# Machine-learning estimates for possibly hypothetical materials (not simulated directly)

Within ML-HSE06, Ho at the Li position (Ho_Li) in Li2Pt(IO3)6 (space group P3, #143) (remark: further charges may be stable; 4f levels left out) is found to have a (0/−) level relative to the valence band maximum of 2.73 eV.
BaTe(100) on cubic ZrO2(110) was studied in ML-r2SCAN+rVV10 with HSE06 band edges, where its valence-band offset (BaTe minus ZrO2) equals 2.51 eV.
Within ML-r2SCAN+rVV10, Cmcm FeAl6(001) on Fm-3m K2Te(111) (remark: this method failed a lab check) is found to have a separation work of 0.50 J/m^2.
Within ML-r²SCAN, Na2ZrTeO6 (space group R-3, #148) is found to have a shear modulus of 90 GPa.
La4ON2 (space group R-3m, #166) was studied in ML-r²SCAN, where its unscreened plasma frequency equals 2.96 eV.
Within ML-r2SCAN+rVV10 with HSE06 band edges, the SnO2(100)–Pt(001) interface is found to have a ΦBn of 0.15 eV.
Within ML-r²SCAN, glassy Zr–Si–B–Y–O (12.2 at.% Zr, 8.6 at.% Si, 7.5 at.% B, 7.5 at.% Y and 64.2 at.% O) (remark: a learned potential made the glass) is found to have a static relative permittivity of 12.6.
the LaGa2/F-terminated diamond(110) contact was studied in ML-r²SCAN, where its interfacial energy equals -4.24 J/m^2.
Within ML-r²SCAN, Y2NbMnGa2 (space group P-4m2) is found to have a formation energy from the elements of -0.46 eV per atom.
Within ML-HSE06+SOC, the AlxGa1−xSb (x = 0.6875)–In0.875Ga0.125As0.5P0.5 heterointerface, (001) orientation, at the in-plane lattice constant of Zn0.5Cd0.3125Mg0.1875Te (remark: this method failed a lab check) is found to have a valence-band offset (Al0.6875Ga0.3125Sb minus In0.875Ga0.125As0.5P0.5) of 0.27 eV.
the In0.3125Al0.625Ga0.0625As–InAs1−xPx (x = 0.75) heterointerface, (001) orientation, at the in-plane lattice constant of GaAs was studied in ML-HSE06+SOC (remark: this method failed a lab check), where its conduction-band offset (InAs0.25P0.75 minus In0.3125Al0.625Ga0.0625As) equals -0.55 eV.
Within ML-r²SCAN, Tl solute in Ag at 400 K is found to have a Gibbs free energy of grain boundary segregation of -0.28 eV.